# Output of a DFT surrogate (not first-principles results)

According to ML-r2SCAN, the (0001) face of YbSnTeO₆ (P312, trigonal) has a surface energy σ of 0.62 J m⁻².
According to ML-r2SCAN, the (021) face of Ce₂Ni₄Cu₃ (Cmce, orthorhombic) has an adsorption energy E_ads of O at the r2SCAN level of -2.03 eV.
At the ML-HSE06 level, SrNb5O13 (Pbcm) shows a predicted E_gap of 0.00 eV.
At the ML-r2SCAN level, the (100) face of AuAl₄ (I4/m, tetragonal) shows a workfunction of 4.23 eV.
At the ML-r2SCAN with HSE06 band edges level, a Br antisite on the O site in Ca(OH)Br (Pnma, orthorhombic) (under the most favorable growth conditions for the defect) (remark: further charges may be stable) shows a defect formation energy E^f for a mid-gap Fermi level of 2.81 eV.
At the ML model of a dielectric-dependent hybrid + SOC level, the β-(Al₀.₆₂₅Ga₀.₃₇₅)₂O₃/β-(Al₀.₂₅Ga₀.₇₅)₂O₃ heterojunction, (−201) orientation, at the in-plane lattice constant of β-Al₀.₂₅Ga₁.₇₅O₃ (remark: this method failed a lab check) shows a ΔE_c (β-Al₀.₅Ga₁.₅O₃ relative to β-Al₁.₂₅Ga₀.₇₅O₃) of -0.71 eV.
According to ML-r2SCAN, the (0001) face of LiBa₈Au₆ (R-3, rhombohedral) has a workfunction of 2.32 eV.
At the ML-r2SCAN level, Ti2Sc2N (P-3m1) shows an enthalpy of formation of -0.80 eV per atom.
According to ML-PBEsol + SOC, YLu3Sn2O2 (P4/mmm) has an electron-phonon resistivity at 300 K of 39.5 μΩ·cm.
At the ML model of a learned potential level, Se₀.₇₆Si₀.₁₄Ga₀.₀₅Ge₀.₀₅ glass shows a mass density of 3.68 g/cm³.
At the ML-r2SCAN level, LaNiAl (P4/nmm, tetragonal) shows a plasma frequency of 3.88 eV.
According to ML-r2SCAN, a neutral Si vacancy in Li2ZnSiSe4 (Pmn21) (Si-rich) has an energy of formation of 4.19 eV.
According to ML-r2SCAN, the (10-2) face of NaBN₂H₆ (P2₁/c, monoclinic) has an ionization potential (IP) of 5.48 eV.
At the ML-r2SCAN level, CrMnNi₄Al₂ (P4/mmm, tetragonal) shows a compression modulus of 171 GPa.
At the ML-r2SCAN+rVV10, quasi-harmonic to first order level, Li₄CdAs₂P₃ (P4/nbm, tetragonal) shows a direction-averaged linear expansion coefficient α_L(300 K) computed with the r2SCAN functional of 19.9 ppm/K.
At the ML-r2SCAN+rVV10 level, SnInOx glass (Sn:In = 71:29) (remark: a learned potential made the glass) shows a mass density of 6.68 g/cm³.
At the ML-HSE06 level, NaLi2Sr2GaAs2Se2 (P21/c) shows a predicted E_gap of 1.86 eV.
According to ML-r2SCAN+rVV10, silicon-nitrogen-hydrogen glass (76 at.% Si, 8 at.% N and 16 at.% H, mass density 2.154 g cm⁻³) (remark: a learned potential made the glass) has a formation energy E_f of 0.09 eV per atom.
According to ML-r2SCAN+rVV10, amorphous La50B46N4 oxide (remark: a learned potential made the glass) has a mass density of 4.94 g/cm³.
According to ML-RPBE, the (001) face of Pr₂VO₄(PO₄) (I-4m2, tetragonal) has a ΔE_O (RPBE) of 3.36 eV.
At the ML-r2SCAN level, Zr₂Al₃Ni₂Ru₂W₂ (Cmmm, orthorhombic) shows a plasma frequency of 3.14 eV.
According to ML-r2SCAN+rVV10 with HSE06 band edges, I41/amd Mo2N(101) on Fm-3m CdO(100) (remark: this method failed a lab check) has an n-type Schottky barrier of -1.07 eV.
At the ML-r2SCAN level, KCr₃S₃ (Fmmm, orthorhombic) shows an electron-phonon resistivity at 300 K of 106 μΩ·cm.
According to an ML model of a dielectric-dependent hybrid + SOC, the PbTiO₃/LaScO₃ heterojunction, (001) orientation, at the in-plane lattice constant of SrTiO₃ (remark: this method failed a lab check) has a ΔE_v (PbTiO₃ relative to LaScO₃) of 1.06 eV.